# A fitted model's guesses for real and hypothetical materials (not simulated directly)

La7Bi2F6 (Fm-3m, no. 225), (111) surface plane
functional: ML-r²SCAN
work function: 2.59 eV

HgZrO3 (Pbam, no. 55)
functional: ML-r²SCAN
high-frequency dielectric constant: 5.63

Al2Te3 (P21/c), interstitial Al
functional: ML-HSE06
remark: further charges may be stable
donor level (0/+1) above Ev: 1.89 eV

Mg2Sc2Se5 (C2/m, no. 12)
functional: ML-HSE06
estimated band gap: 1.95 eV

Cd0.875Mg0.125Te/MgTe on CdTe(110)
functional: ML-HSE06 + spin-orbit coupling
remark: this method failed a lab check
Ec(MgTe) - Ec(Cd0.875Mg0.125Te): 0.86 eV

cubic CaO(100) contacted by tetragonal TiAl3(001)
functional: ML-r²SCAN+rVV10 with HSE06 band edges
remark: this method failed a lab check
n-type SBH: 1.15 eV

YInO3/PbZr0.25Ti0.75O3 on BiSc0.25Lu0.75O3(001)
functional: an ML model of a dielectric-dependent hybrid + spin-orbit coupling
remark: this method failed a lab check
Ec(PbZr0.25Ti0.75O3) - Ec(YInO3): -1.43 eV

Ba0.5Ca0.5HfO3/KTaO3 interface on LaInS3(001)
functional: an ML model of a dielectric-dependent hybrid + spin-orbit coupling
remark: this method failed a lab check
Ec(KTaO3) - Ec(Ba0.5Ca0.5HfO3): -2.01 eV

Bi3Te2S2 (C2/m)
functional: ML-r²SCAN+rVV10
K0: 33.4 GPa

AgGa3P2Te2 (P-4m2, no. 115)
functional: ML-r²SCAN
remark: without LO-TO splitting
highest phonon wavenumber at q = 0 (without LO–TO splitting): 348 cm^-1

melt-quenched amorphous Sb0.45Te0.22Se0.33
functional: ML-r²SCAN
remark: a learned potential made the glass
static relative permittivity εr: 38.6

Sn(100)/polar orthorhombic hafnia-structured ZrO2(100) interface
functional: ML-r²SCAN+rVV10 with HSE06 band edges
n-type SBH: 1.31 eV

RhFe7Al6 (R3m, no. 160), neutral vacant Fe site (Va_Fe), at the Fe-rich extreme
functional: ML-r²SCAN
ΔEf: 0.36 eV

Ni2PtY (P4/mmm, no. 123)
functional: ML-r²SCAN
K0: 154 GPa

amorphous Ir89W11 oxide
functional: ML-r²SCAN
remark: a learned potential made the glass
static relative permittivity εr: 14.2

Cd2In2Se5 (P21), (111) surface, from the bulk band edges
functional: ML-HSE06
IP: 6.33 eV

melt-quenched amorphous Ge0.08As0.24Se0.68
functional: ML-r²SCAN+D3
remark: a learned potential made the glass
energy of formation per atom: -0.05 eV atom⁻¹

rhombohedral AlF3(01-12) grown on orthorhombic BeSiN2(010)
functional: ML-r²SCAN+rVV10
remark: this method failed a lab check
work of separation (WoS): 1.50 J/m²

AgScGeSe3 (R3m, no. 160)
functional: ML-r²SCANh
high-frequency dielectric constant: 10.9

Rb2SiS4 (P-1)
functional: ML-r²SCAN
electronic part of the relative permittivity at the r²SCAN level: 3.45

La3BeAlS7 (P6_3, no. 173), Ru substituting for Al (Ru_Al)
functional: ML-r²SCAN with HSE06 band edges
remark: further charges may be stable
donor level (0/+1) above Ev: 1.13 eV

Ca3SnTe4 (Pm-3m), (100) surface
functional: ML-r²SCAN+rVV10
surface energy per unit area: 0.43 J/m²

largely disordered Sb3Ni–Al2O3 interface
functional: ML-r²SCAN
remark: a learned potential made the glass; this method failed a lab check
effective work function (EWF): 4.62 eV

Rb3BiAc2O6 (C2/m, no. 12)
functional: ML-r²SCAN
me*: 1.33 m_e

Cu8Sn5WO14 (P6_3, no. 173)
functional: ML-HSE06
estimated band gap: 2.01 eV

V2Fe3H (I-4m2, no. 119), (001) surface plane
functional: ML-PBEsol
surface energy per unit area: 2.69 J/m²

amorphous Y56Ta24As20 oxide
functional: ML-r²SCAN
remark: a learned potential made the glass
energy of formation per atom: -3.18 eV atom⁻¹

YBiO4 (P2/c, no. 13), Li in an interstitial position (Li_i)
functional: ML-DD-RSH-CAM
remark: further charges may be stable
donor level (0/+1) above Ev: 2.94 eV

Ga4Si3Sb (I-42m, no. 121), (100) surface plane
functional: ML-r²SCAN
surface energy per unit area: 0.78 J/m²

NaBaScMoO6 (Pc, no. 7), (010) surface plane
functional: ML-r²SCAN
surface energy per unit area: 1.04 J/m²

melt-quenched amorphous Hf0.56La0.21Zr0.18Y0.05O1.87
functional: ML-r²SCAN with HSE06's shift
remark: a learned potential made the glass; this method failed a lab check
estimated Tauc gap energy ET: 5.38 eV

Hf(0001)/N-terminated Ta2N(−12−11) interface
functional: ML-r²SCAN+rVV10
remark: this method failed a lab check
interfacial cleavage energy: 4.38 J/m²